crystal, symmetry, method, estimated bandgap energy [eV]
YIr6Ge4, P-6m2, ML-HSE06, 0.00